C4H8AgBCl4S2 (No. 2) was studied in ML-r²SCAN + SOC, where its VB spin splitting equals 0.00 meV.
BaSnOTe (Pnma) was studied in ML-r²SCAN + SOC, where its VB spin splitting equals 0.00 meV.
Within ML-r²SCAN + SOC, K2PaO2F3 (No. 62) is found to have a VB spin splitting of 0.00 meV.
Within ML-r²SCAN + SOC, Cu2InAlSe2O2 (No. 1) is found to have a VB spin splitting of 3.84 meV.
Within ML-r²SCAN + SOC, Ra2SeS (No. 166) is found to have a VB spin splitting of 0.00 meV.
Within ML-r²SCAN + SOC, Ba2SeO5 (No. 15) is found to have a VB spin splitting of 0.00 meV.
Mg5In2S8 (No. 44) was studied in ML-r²SCAN + SOC, where its VB spin splitting equals 0.04 meV.
Within ML-r²SCAN + SOC, C24H12B2N4S4 (No. 2) is found to have a VB spin splitting of 0.00 meV.
K2SrCdBiSb (No. 26) was studied in ML-r²SCAN + SOC, where its VB spin splitting equals 41.34 meV.
Sn2P2Te6 (No. 7) was studied in ML-r²SCAN + SOC, where its VB spin splitting equals 63.12 meV.
Within ML-r²SCAN + SOC, Cs2Rb3TlBr6 (No. 12) is found to have a VB spin splitting of 0.00 meV.
Within ML-r²SCAN + SOC, RbTlAs2O6 (C2/m) is found to have a VB spin splitting of 0.00 meV.
Within ML-r²SCAN + SOC, Na6MgS4 (No. 137) is found to have a VB spin splitting of 0.00 meV.
Ba2Cu2US5 (No. 146) was studied in ML-r²SCAN + SOC, where its VB spin splitting equals 2.63 meV.
Ca4AlBi3B4O16 (No. 83) was studied in ML-r²SCAN + SOC, where its VB spin splitting equals 0.00 meV.
C8H11N4LiO8 (No. 2) was studied in ML-r²SCAN + SOC, where its VB spin splitting equals 0.00 meV.